A fitted model's guesses for real and hypothetical materials

ML-r2SCAN predicts that TaGaSn in Fdd2 has a bulk modulus of 136 GPa.

ML-r2SCAN predicts that Al<sub>2</sub>ZnCd<sub>4</sub>Ni<sub>3</sub>Ag<sub>2</sub>S<sub>12</sub> in P-1 has an electronic permittivity by r2SCAN of 6.9.

ML-HSE06 + SOC gives Si0.0625Ge0.9375/Si0.46875Ge0.53125 on Si0.75Ge0.25(001) (remark: this method failed a lab check) an electron barrier from the first layer into the second of -0.2 eV.

ML-r2SCAN gives a neutral vacant aluminum site (Va<sub>Al</sub>) in HoAl<sub>6</sub>Fe<sub>3</sub>Ni<sub>3</sub> in I4mm (Al-rich limit) a defect formation energy of 2.2 eV.

ML-r2SCAN gives NaBi<sub>2</sub>NbTe<sub>2</sub>O<sub>10</sub>(100) in P-1 an ionization potential of 5.7 eV.

ML-r2SCAN+rVV10 predicts that monolayer PbI2 on In(101) has a unrelaxed work of separation of 0.3 J/m².

ML-HSE06 predicts that LaRuGe<sub>2</sub>Si in I4mm has a predicted band gap of 0.0 eV.

ML-r2SCAN predicts that W<sub>2</sub>Al in R-3m has an energy of formation of 0.0 eV per atom.

ML-r2SCAN+rVV10 with HSE06 band edges predicts that P4<sub>2</sub>/nmc ZrO<sub>2</sub> (100) grown on C2/c ZnSiO<sub>3</sub> (110), fit 2 has a valence offset (film less substrate) of 0.4 eV.

ML-r2SCAN+rVV10 predicts that amorphous In<sub>23</sub>Ga<sub>6</sub>Ge<sub>71</sub> (remark: a learned potential made the glass) has a Young's modulus of 68 GPa.

ML-HSE06 + SOC gives In0.125Al0.3125Ga0.5625P/In0.1875Al0.8125P on In0.3125Ga0.6875P(001) (remark: this method failed a lab check) a hole barrier from the first layer into the second of 0.3 eV.

ML-r2SCAN+rVV10 predicts that the Fm-3m DyH<sub>2</sub> (110)/P2<sub>1</sub>/c As<sub>2</sub>S<sub>3</sub> (010) interface (remark: this method failed a lab check) has a work of separation of 1.9 J/m².

ML-r2SCAN with HSE06 band edges gives TiCr2 on GaP(001) (remark: this method failed a lab check) an electron barrier of 1.1 eV.

ML-r2SCAN+U gives Na<sub>2</sub>FeTcO<sub>6</sub> in P2<sub>1</sub>/c an energy of formation of -1.7 eV per atom.

ML-HSE06 gives amorphous Ge<sub>27</sub>Ga<sub>9</sub>Si<sub>8</sub>Se<sub>56</sub> (remark: a learned potential made the glass) a predicted gap without tail states of 2.2 eV.

ML-r2SCAN+rVV10 gives amorphous 55.7ZnO-23GeO<sub>2</sub>-9.3In<sub>2</sub>O<sub>3</sub>-12HfO<sub>2</sub> (mol%) (remark: a learned potential made the glass) a formation energy of -2.0 eV/atom.

ML-HSE06 + SOC predicts that the GaAs<sub>0.9375</sub>P<sub>0.0625</sub>/Zn<sub>0.0625</sub>Cd<sub>0.9375</sub>Se heterojunction on InAs<sub>0.025</sub>P<sub>0.975</sub>(110) (remark: this method failed a lab check) has an electron barrier from the first layer into the second of 0.0 eV.

ML-r2SCAN+rVV10 with HSE06 band edges predicts that Ia-3 Gd<sub>2</sub>O<sub>3</sub> (110) grown on P4<sub>2</sub>/nmc ZrO<sub>2</sub> (101) (remark: 4f levels left out) has a valence offset (film less substrate) of 0.3 eV.

ML-r2SCAN predicts that Ti<sub>3</sub>TaZn<sub>2</sub> in P2/m has a plasma frequency of 2.7 eV.

ML-DD-r2SCANH with spin-orbit coupling gives Sc<sub>2</sub>OS<sub>2</sub> in P2<sub>1</sub>/c a predicted band gap of 3.3 eV.

ML-r2SCAN+rVV10 with HSE06 band edges gives a film of I4/mmm TiAl<sub>3</sub> (001) on P6<sub>3</sub>mc GaN (0001)A (remark: this method failed a lab check) an electron barrier of 1.2 eV.

ML-HSE06 + SOC gives the Al<sub>0.625</sub>Ga<sub>0.375</sub>As<sub>0.25</sub>P<sub>0.75</sub>/InSb heterojunction on GaP<sub>0.9375</sub>Sb<sub>0.0625</sub>(001) (remark: this method failed a lab check) a hole barrier from the first layer into the second of -2.1 eV.

ML-r2SCAN predicts that Sr<sub>2</sub>Al<sub>2</sub>TiGeO<sub>6</sub>(BO<sub>3</sub>)<sub>2</sub> in P-3 has a hole mass of 8 m_e.

ML-HSE06 + SOC predicts that the In<sub>0.8125</sub>Ga<sub>0.1875</sub>As<sub>0.4375</sub>P<sub>0.5625</sub>/In<sub>0.625</sub>Ga<sub>0.375</sub>As heterojunction on InP(001) (remark: this method failed a lab check) has an electron barrier from the first layer into the second of -0.2 eV.

ML-r2SCAN gives HfGeCl<sub>6</sub> in R3 a predicted band gap of 3.7 eV.

ML-r2SCAN predicts that a neutral O vacancy in Sr4TiNb3O12 in Im-3m (O-rich) has a defect formation energy of 6.5 eV.

ML-r2SCAN gives PtO<sub>2</sub>(110) in Fm-3m an ionization potential of 6.7 eV.

ML-r2SCAN predicts that CaBe<sub>17</sub>Tl<sub>2</sub>Ni<sub>2</sub>W<sub>2</sub> in I4/mmm has a shear modulus of 71 GPa.

ML-r2SCAN+rVV10 gives the Ni (111)/ML GaTe junction a unrelaxed work of separation of 1.1 J/m².

ML-r2SCAN predicts that the Os<sub>3</sub>Ti–a-ZrO<sub>2</sub> interface, with 2 O/nm² at the interface (remark: a learned potential made the glass) has a unrelaxed work of separation of 3.4 J/m².

ML-r2SCAN+U predicts that MnVF<sub>4</sub> in Pmc2<sub>1</sub> has an energy of formation of -3.0 eV per atom.

ML-r2SCAN gives the crystalline Y<sub>3</sub>NbC<sub>4</sub>–a-ZrO<sub>2</sub> interface (remark: a learned potential made the glass; this method failed a lab check) an effective work function of 3.6 eV.